Learned estimates of DFT results:

Q: What does ML-r2SCAN give for La9Mg3Sc2In in P-1, triclinic?
A: The estimated E_g is 0.00 eV.

Task: estimate the ML-r2SCAN with hybrid band edges result for a film of Y0.7Ga0.3O1.5 on GaN (remark: a learned potential made the glass; this method failed a lab check).
Answer: conduction band offset (insulator minus the semiconductor) 1.18 eV

Task: estimate the ML-r2SCAN result for Rb2Be2Si2O7 in Pnn2, orthorhombic (remark: without LO-TO splitting).
Answer: top zone-centre optical mode 1167 cm-1

Q: What does ML-r2SCAN give for a (10-17) slab of In2Ga3O7 in P63/mmc, hexagonal?
A: The surface energy γ is 0.64 J/m².

Task: estimate the ML-r2SCAN result for CsGaH2 in Pnma, orthorhombic.
Answer: ε_s 8.5

Q: What does ML-r2SCAN give for Ca8As2S5 in Cmc21, orthorhombic?
A: The estimated E_g is 1.31 eV.

Q: What does ML-DD-RSH-CAM give for the point defect F_Se in barium diselenide in C2/c, monoclinic (remark: further charges may be stable)?
A: The (+1/0) thermodynamic transition level above the valence band edge is 0.63 eV.

Task: estimate the ML-r2SCAN with HSE06's shift result for Zr–Si–Al–Hf–O–N glass (14.7 at.% Zr, 11.6 at.% Si, 12.1 at.% Al, 4.7 at.% Hf, 10.2 at.% O and 46.6 at.% N) (remark: a learned potential made the glass; this method failed a lab check).
Answer: estimated optical band gap (Tauc) 3.26 eV

Task: estimate the ML-r2SCAN+rVV10 result for Ag4ZnF6 in R-3m, rhombohedral.
Answer: elastic shear modulus 12.4 GPa

Task: estimate the ML-r2SCAN+rVV10 with HSE06 band edges result for InSe(0001) [R3m] contacted by NbRu(101) [P4/mmm] (remark: this method failed a lab check).
Answer: Φ_Bn 0.61 eV

Q: What does ML-HSE06+SOC give for the InAlAs (In fraction 0.4375)/Hg0.0625Cd0.3125Mg0.625S heterojunction (substrate: GaAs(001)) (remark: this method failed a lab check)?
A: The band offset VBM(first layer) − VBM(second layer) is 1.80 eV.

Q: What does ML-r2SCAN give for Sr3Ni7As4 in C2/m, monoclinic?
A: The heat of formation is -0.52 eV per atom.